an ML model of the study of adsorption in HSE06+D4 (starting from r²SCAN's structures) gives the LaCuSi(10-12) surface (P6_3/mmc, hexagonal) an energy change on oxygen adsorption using the HSE06 hybrid functional with Grimme's D4 dispersion of -2.28 eV.
ML-r²SCAN gives amorphous Co66B16Fe18 (remark: a learned potential made the glass) a formation energy per atom of 0.03 eV atom⁻¹.
ML-r²SCAN+rVV10 predicts that the RbCOF3(30-1) surface (Cm, monoclinic) has an IP of 7.50 eV.
ML-r²SCAN gives the Ni3Rh2Se2(110) surface (I2_13, cubic) an energy of sulfur adsorption with the regularized-restored SCAN (r²SCAN) functional of -1.59 eV.
ML-r²SCAN predicts that Ca3RhAu2Zn3 (P-62m, hexagonal) has an ω_p of 4.08 eV.
ML-r²SCAN predicts that LaAcTc2O10 (P-4m2, tetragonal) has an effective mass of a hole (m*_h) of 7.5 m_0.
ML-RPBE gives the (0001) surface of Sc2TaCr2PoO12 (P63/mmc) an adsorption energy of OH calculated with the RPBE functional of 1.11 eV.
ML-HSE06 with spin-orbit coupling where it matters, over all directions predicts that LaAs3O9 (Cmcm) (carriers: electrons) has a CBM effective mass of 0.43 m_0.
ML-r²SCAN gives La2Cu5Ga3 (P4mm, tetragonal) a bulk modulus of 89 GPa.
ML-r²SCAN gives Hf2MnAl (P4/mmm, tetragonal) a modulus of rigidity of 81 GPa.
ML-r²SCAN predicts that the Ta8Fe7Ag42Ru3(111) surface (Fdd2, orthorhombic) has a CO adsorption energy (r2SCAN) of -1.88 eV.
ML-r²SCAN+rVV10 gives C6H8O4 (P1, triclinic) an estimated band-gap energy of 4.70 eV.
ML-r²SCAN gives GeN2 (Pa-3, cubic) an electronic dielectric constant of 6.96.
ML-r²SCAN gives the Y2Mg(103) surface (I4/mmm, tetragonal) a γ_surf of 0.99 J m⁻².
ML-r²SCAN+rVV10 predicts that Bi5Tc3Cl12 (R-3c, rhombohedral) has a CBM effective mass of 6.8 m_0.
ML-r²SCAN gives dilute-limit Rh incorporation in Zn (P6_3/mmc, hexagonal) an impurity solution energy relative to its pure element of -0.95 eV.
ML-r²SCAN, quasi-harmonic to first order predicts that Zr3RhIrIn3 (P-6, hexagonal) has a direction-averaged linear expansion coefficient α_L(300 K) computed with the r2SCAN functional of 9.8 ×10⁻⁶ K⁻¹.
ML-r²SCAN+rVV10 gives C26H16N8O4 (P-1) a bulk modulus of 14.5 GPa.
ML-HSE predicts that Cs2AuNpO6 (P-1) has an estimated band-gap energy of 2.49 eV.
ML-r²SCAN gives a neutral iodine monovacancy (V_I) in Ba4N2HI (R-3m, rhombohedral) (I-rich) an energy of formation of 3.39 eV.
ML-r²SCAN gives GdB6 on InAlP2(110) a specific interfacial energy of 0.87 J m⁻².
ML-r²SCAN predicts that the Ti3AlC2/GaN(000-1) interface has a specific interfacial energy of -1.98 J m⁻².
ML-r²SCAN gives TaPd3Ir (P-6c2) a formation energy per atom of -0.38 eV atom⁻¹.
ML-HSE06 + SOC gives the In0.25Al0.0625Ga0.6875As/SiSn (Sn content 12.5%) heterojunction grown on GaAs(001) (remark: this method failed a lab check) a VBM of In0.25Al0.0625Ga0.6875As relative to Si0.875Sn0.125 of -0.02 eV.